# Estimates from a network trained on simulations for materials that may not exist (not first-principles results)

## amorphous As4Te69Se27
ML-r2SCAN+rVV10 results
remark: a learned potential made the glass
per-atom formation energy: 0.11 eV per atom